Rough figures, taken from calculations and perturbed at random

## monoclinic HfO2 (P21/c), C on O's site next to a vacancy of O
approximate DFT-HSE06 results
binding energy (positive if they attract) (between neutral defects): 3.95 eV